ML estimates for known or invented materials.

We ran ML-r2SCAN+rVV10 on the Pt(111)/Ta2C(0001) interface (remark: this method failed a lab check) and found that its interfacial work of adhesion (bounded above by 2γ of the metal) is 4.12 J m⁻².
When the Zr(0001)/HfSiO4(100) interface is calculated with ML-r2SCAN+rVV10 (remark: this method failed a lab check), the interfacial work of adhesion (bounded above by 2γ of the metal) is 1.78 J m⁻².
We ran ML-r2SCAN+rVV10 on Tl(0001) on SnO2(100) (rutile structure) (remark: this method failed a lab check) and found that its interfacial work of adhesion (bounded above by 2γ of the metal) is 0.76 J m⁻².
When the Ni(111)/CaTiO3(100) interface is calculated with ML-r2SCAN+rVV10 (remark: this method failed a lab check), the interfacial work of adhesion (bounded above by 2γ of the metal) is 1.30 J m⁻².
We ran ML-r2SCAN+rVV10 on the TiN(001)/LiGaO2(100) interface (remark: this method failed a lab check) and found that its interfacial work of adhesion (bounded above by 2γ of the metal) is 1.96 J m⁻².
When the Pt3Sn(111)/Zr-ended ZrB2(0001) interface is calculated with ML-r2SCAN+rVV10 (remark: this method failed a lab check), the interfacial work of adhesion (bounded above by 2γ of the metal) is 3.43 J m⁻².
When the Ir(001)/Si2N2O(010) interface is calculated with ML-r2SCAN+rVV10 (remark: this method failed a lab check), the interfacial work of adhesion (bounded above by 2γ of the metal) is 2.74 J m⁻².
When the Tl(0001)/tetragonal zirconia-type HfO2(001) interface is calculated with ML-r2SCAN+rVV10 (remark: this method failed a lab check), the interfacial work of adhesion (bounded above by 2γ of the metal) is 0.452 J m⁻².
When the Fe(110)/RuB2(110) interface is calculated with ML-r2SCAN+rVV10 (remark: this method failed a lab check), the interfacial work of adhesion (bounded above by 2γ of the metal) is 4.69 J m⁻².
When CuPd(110) on Al-ended Ti3AlC2(0001) (312 MAX structure) is calculated with ML-r2SCAN+rVV10 (remark: this method failed a lab check), the interfacial work of adhesion (bounded above by 2γ of the metal) is 3.84 J m⁻².
We ran ML-r2SCAN+rVV10 on the Hf(0001)/TiAl-ended Ti3AlC(001) interface (remark: this method failed a lab check) and found that its interfacial work of adhesion (bounded above by 2γ of the metal) is 3.27 J m⁻².
When the CuPd(110)/Ti-ended Ti3AlC2(0001) interface is calculated with ML-r2SCAN+rVV10 (remark: this method failed a lab check), the interfacial work of adhesion (bounded above by 2γ of the metal) is 3.98 J m⁻².
We ran ML-r2SCAN+rVV10 on the CoAl(110)/Li2SiO3(100) interface (remark: this method failed a lab check) and found that its interfacial work of adhesion (bounded above by 2γ of the metal) is 0.50 J m⁻².
We ran ML-r2SCAN+rVV10 on the Fe(110)/NbB(010) interface (remark: this method failed a lab check) and found that its interfacial work of adhesion (bounded above by 2γ of the metal) is 4.46 J m⁻².
When RuAl(110) on SrF2(111) (fluorite structure) is calculated with ML-r2SCAN+rVV10 (remark: this method failed a lab check), the interfacial work of adhesion (bounded above by 2γ of the metal) is 0.52 J m⁻².
We ran ML-r2SCAN+rVV10 on the Ru(0001)/W2C(101) interface (remark: this method failed a lab check) and found that its interfacial work of adhesion (bounded above by 2γ of the metal) is 4.73 J m⁻².
We ran ML-r2SCAN+rVV10 on the TiN(001)/NbC(001) interface (remark: this method failed a lab check) and found that its interfacial work of adhesion (bounded above by 2γ of the metal) is 1.36 J m⁻².
When the Os(0001)/Co-ended CoSi(111) interface is calculated with ML-r2SCAN+rVV10 (remark: this method failed a lab check), the interfacial work of adhesion (bounded above by 2γ of the metal) is 4.19 J m⁻².
When Ir(001) on YVO4(110) (zircon structure) is calculated with ML-r2SCAN+rVV10 (remark: this method failed a lab check), the interfacial work of adhesion (bounded above by 2γ of the metal) is 1.25 J m⁻².
We ran ML-r2SCAN+rVV10 on the Ni(001)/Al-ended Ti2AlN(0001) interface (remark: this method failed a lab check) and found that its interfacial work of adhesion (bounded above by 2γ of the metal) is 4.63 J m⁻².
We ran ML-r2SCAN+rVV10 on the Ba(110)/YAlO3(100) interface (remark: this method failed a lab check) and found that its interfacial work of adhesion (bounded above by 2γ of the metal) is 0.81 J m⁻².
When the CuZn(110)/PbO(001) interface is calculated with ML-r2SCAN+rVV10 (remark: this method failed a lab check), the interfacial work of adhesion (bounded above by 2γ of the metal) is 0.55 J m⁻².
When Au(001) on ZrSi(111) (FeB structure) is calculated with ML-r2SCAN+rVV10 (remark: this method failed a lab check), the interfacial work of adhesion (bounded above by 2γ of the metal) is 2.80 J m⁻².
When the Ru(0001)/Ti-ended Ti5Si3(10−11) interface is calculated with ML-r2SCAN+rVV10 (remark: this method failed a lab check), the interfacial work of adhesion (bounded above by 2γ of the metal) is 4.67 J m⁻².